Neural-network predictions (not simulated directly):

With ML-DFT-r2SCAN, we obtain for Nb4SnO10 (space group P1, No. 1) a maximum thickness-shear electromechanical coupling coefficient k² of 4.5 %.
Calculations on SnCu2Ba4Se4S3 (space group P1, No. 1) with ML-r2SCAN+rVV10 and r2SCAN yield a maximum thickness-shear electromechanical coupling coefficient k² of 1.4 %.
Calculations on ZrCu4Se4 (space group I-42m, No. 121) with ML-DFT-r2SCAN yield a maximum thickness-shear electromechanical coupling coefficient k² of 0.1 %.
Calculations on LaCaNTe (space group R3m, No. 160) with ML-DFT-r2SCAN yield a maximum thickness-shear electromechanical coupling coefficient k² of 8.9 %.
Calculations on CuGd3GeS7 (space group P6_3, No. 173) with ML-DFT-r2SCAN yield a maximum thickness-shear electromechanical coupling coefficient k² of 20.0 %.
Calculations on BiTeF (space group P3m1) with ML-r2SCAN+rVV10 and r2SCAN yield a maximum thickness-shear electromechanical coupling coefficient k² of 15.1 %.
With ML-r2SCAN+rVV10 and r2SCAN, we obtain for Zn7Ca6P18 (space group Fdd2, No. 43) a maximum thickness-shear electromechanical coupling coefficient k² of 1.0 %.
With ML-r2SCAN and HSE06, we obtain for Tb3BeCrS7 (space group P63) a maximum thickness-shear electromechanical coupling coefficient k² of 1.9 %.